These calculated values have been blurred a little, so none is exact.

Our approximate HSE06 + spin-orbit coupling estimate of the ΔE<sub>v</sub> (first layer relative to the second layer) for the ZnSe<sub>0.625</sub>Te<sub>0.375</sub>/MgSe heterojunction, strained to InP (001) is 1.34 eV.
Approximate HSE06 + spin-orbit coupling puts the ΔE<sub>c</sub> (second layer relative to the first layer) for the Al<sub>0.375</sub>Ga<sub>0.625</sub>As/In<sub>0.375</sub>Al<sub>0.25</sub>Ga<sub>0.375</sub>P heterojunction, strained to GaAs (001) at about -0.15 eV.
With exchange and correlation described by approximate HSE06 hybrid DFT, the complex binding energy (neutral pair from neutral constituents, positive means attraction) for Ga on In's site next to interstitial F in bixbyite In2O3 (Ia-3) (remark: Ga_In–F_i can rearrange into a lower defect; F_i can rearrange into a lower defect) is 0.29 eV.
When amorphous Al<sub>2</sub>O<sub>3</sub> with a crystalline CrMo overlayer, with 4.5 O/nm² at the interface (remark: a learned potential made the glass) is treated with approximate r2SCAN meta-GGA, the unrelaxed W<sub>sep</sub> is about 2.03 J m⁻².
If you need the ΔE<sub>c</sub> (top layer relative to the bottom layer) for monolayer GeI<sub>2</sub> stacked on monolayer BiITe, approximate r2SCAN+rVV10 with HSE06 band edges gives 0.56 eV.
Question: For the B<sub>Mg</sub>-Ga<sub>Mg</sub> associate in periclase (MgO) (remark: B_Mg–Ga_Mg(-3) has rearranged away from the named sites; the host may rearrange around B_Mg–Ga_Mg(-3); some electrons of B_Mg–Ga_Mg(-3) may be the host's own; some electrons of B_Mg(-2) may be the host's own), what is the complex binding energy (B<sub>Mg</sub>′′ + Ga<sub>Mg</sub>′ -> (B<sub>Mg</sub>–Ga<sub>Mg</sub>)′′′, positive means attraction) in approximate r2SCAN meta-GGA? Answer: about 1.80 eV.
The approximate r2SCAN meta-GGA lowest energy found at a separation of 4.45 Å relative to the nearest-neighbor pair (charge state +3) for the F<sub>O</sub>-V<sub>O</sub> associate in rutile TiO<sub>2</sub> (remark: sensitive to the host's soft mode; F_O–v_O(+3) may not be converged) is about 0.00 eV.
The approximate HSE06 + spin-orbit coupling change in electron barrier height (ΔΦ<sub>B</sub>,n) for As_Ge at the a-Ti<sub>0.50</sub>(Si,Ge)0.50/Si<sub>0.5</sub>Ge<sub>0.5</sub> contact (plane 4, site 3, 1 Ge + 3 Si neighbours, sample 6) is about -0.6 eV.
Approximate r2SCAN with HSE06 band edges puts the n-type Schottky barrier for Ru2P on InGaP2(110) (remark: this method failed its lab check) at 0.73 eV.
With the approximate r2SCAN meta-GGA functional, the activation energy for diffusion for V<sub>Ta</sub>-mediated Zr<sub>Ta</sub> diffusion in bcc Ta works out to about 2.99 eV.
For Cl dissolved in Ir at 550 K, approximate r2SCAN meta-GGA gives the grain boundary segregation free energy as about -2.0 eV.
If approximate PBE0 is used for the Ge<sub>Si</sub>-H<sub>i</sub> associate in beta-Si<sub>3</sub>N<sub>4</sub> (P6<sub>3</sub>/m, #176) (remark: some electrons of Ge_Si–H_i(-3) may be the host's own), the resulting transition level ε(-/3-) measured from the VBM is 5.82 eV.
For Mn on Ga's site next to a vacancy of N in wurtzite GaN (P63mc), approximate HSE06 hybrid DFT gives the transition level ε(+/0) measured from the VBM as about 1.23 eV.
Method: approximate r2SCAN meta-GGA; property: migration energy (E<sub>m</sub>) for three-dimensional transport; structure: V<sub>Sn</sub>-mediated Sc<sub>Sn</sub> diffusion in rutile SnO<sub>2</sub> (q=-5) (remark: r2SCAN's barrier changed by -0.33 eV from the smaller supercell to the larger, so it may not be converged in the cell's size; The guest and the vacancy have formal charges of one sign, so they may repel, and be kept together only by the definition); value: about 2.53 eV.
With the approximate r2SCAN meta-GGA functional, the complex binding energy (Si<sub>As</sub>′ + V<sub>As</sub><sup>•••</sup> -> (Si<sub>As</sub>–V<sub>As</sub>)<sup>••</sup>, positive means attraction) for the Si<sub>As</sub>-V<sub>As</sub> associate in zinc-blende GaAs (F-43m, #216) (remark: v_As can rearrange into a lower defect) works out to about 0.69 eV.
